Machine-learning estimates, not calculations

At the ML-r2SCAN+rVV10 level, tetragonal CoPt(001)/cubic Na3OCl(100) (remark: this method failed a lab check: work of separation) shows a work of separation of 1.3 J/m².
At the ML-r2SCAN+rVV10 level, cubic YP(100)/cubic Co2MnSi(110) shows a work of separation of 2 J/m².
According to ML-r2SCAN+rVV10, Pm-3m HoHg(110) on R-3m RbLaS2(10-14) (remark: this method failed a lab check: work of separation) has a work of separation of 1 J/m².
According to ML-r2SCAN+rVV10, cubic Ir(100)/tetragonal KAgO(110) (remark: this method failed a lab check: work of separation) has a work of separation of 1.1 J/m².
According to ML-r2SCAN+rVV10, B-ended ScB2(11−21) covered by NiAl(110) (remark: this method has passed no lab check, and failed one on pairs that react) has a work of separation of 3.5 J/m².
According to ML-r2SCAN+rVV10, cubic Mo(110)/tetragonal Zr5Te4(100) has a work of separation of 1.9 J/m².
According to ML-r2SCAN+rVV10, cubic SrS(100)/cubic RbCaF3(110) has a work of separation of 0.5 J/m².
At the ML-r2SCAN+rVV10 level, W(110) (Im-3m)/orthorhombic TiSi(210) shows a work of separation of 4.2 J/m².
At the ML-r2SCAN+rVV10 level, Cmcm ZrSi2(010) on P6/mmm LaCu2(10-11) shows a work of separation of 3.2 J/m².
According to ML-r2SCAN+rVV10, rhombohedral PtCoO2(0001)/orthorhombic Ga(100) has a work of separation of 5.1 J/m².
At the ML-r2SCAN+rVV10 level, Fd-3m YRh2(110) on Im-3m Cs(110) shows a work of separation of 1 J/m².
At the ML-r2SCAN+rVV10 level, Fm-3m Rh(100) on I-42d CuInS2(110) (remark: this method failed a lab check: work of separation) shows a work of separation of 2.4 J/m².
According to ML-r2SCAN+rVV10, orthorhombic TiB(001)/tetragonal AgAlTe2(110) (remark: this method failed a lab check: work of separation) has a work of separation of 2.2 J/m².
According to ML-r2SCAN+rVV10, cubic Li3Sb(110)/tetragonal CdSiAs2(110) has a work of separation of 0.9 J/m².
According to ML-r2SCAN+rVV10, Pnma LaScO3(001) on Pnma PbBi2S4(001) has a work of separation of 0.9 J/m².
According to ML-r2SCAN+rVV10, Fdd2 Y3Ge5(011) on R32 Ni3S2(10-11) has a work of separation of 1.7 J/m².
According to ML-r2SCAN+rVV10, monoclinic Ta2Se3(10-1)/monoclinic ScTaO4(010) (remark: this method failed a lab check: work of separation) has a work of separation of 0.3 J/m².
At the ML-r2SCAN+rVV10 level, cubic GaAs(110)/cubic SrPo(100) shows a work of separation of 0.3 J/m².
At the ML-r2SCAN+rVV10 level, cubic Cs(100)/tetragonal AlInAs2(112) [zincblende (110)] (remark: this method failed a lab check: work of separation) shows a work of separation of 0.9 J/m².
At the ML-r2SCAN+rVV10 level, Cmcm CrB(111) on Pm-3m PaIr3(100) shows a work of separation of 4.8 J/m².
According to ML-r2SCAN+rVV10, cubic TiC(100)/orthorhombic BeO2H2(011) (remark: this method failed a lab check: work of separation) has a work of separation of 0.5 J/m².
At the ML-r2SCAN+rVV10 level, P-6m2 WC(10-10) on Pm-3m KZnF3(110) (remark: this method failed a lab check: work of separation) shows a work of separation of 0.7 J/m².
At the ML-r2SCAN+rVV10 level, cubic NaBr(100)/tetragonal TmOI(001) shows a work of separation of 0.2 J/m².
According to ML-r2SCAN+rVV10, Fd-3m YIr2(100) on Cmcm La3TaO7(100) (remark: this method failed a lab check: work of separation) has a work of separation of 2.4 J/m².
According to ML-r2SCAN+rVV10, rhombohedral KYS2(0001)/trigonal BaMg2Sb2(0001) has a work of separation of 0.2 J/m².
At the ML-r2SCAN+rVV10 level, P63mc KSnAs(10-10) on I4/mmm Ca4P2O(101) shows a work of separation of 0.9 J/m².
According to ML-r2SCAN+rVV10, trigonal Sm2O2S(0001)/orthorhombic Sr2PdO3(001) has a work of separation of 1.1 J/m².
At the ML-r2SCAN+rVV10 level, P-6m2 WC(10-10) on Fm-3m PbS(100) (remark: this method failed a lab check: work of separation) shows a work of separation of 1.5 J/m².
According to ML-r2SCAN+rVV10, Na2O(110) covered by Ag(111) (remark: this method failed a lab check: a work of adhesion's change between two substrates) has a work of separation of 0.8 J/m².
According to ML-r2SCAN+rVV10, cubic Cr3Si(100)/orthorhombic CuSe2(101) has a work of separation of 3.2 J/m².
According to ML-r2SCAN+rVV10, Pnma Ir2Si(001) on C2/m TaTe2(20-1) has a work of separation of 1.1 J/m².
According to ML-r2SCAN+rVV10, hexagonal Sc5Si3(10-10)/cubic SrHg(100) has a work of separation of 2 J/m².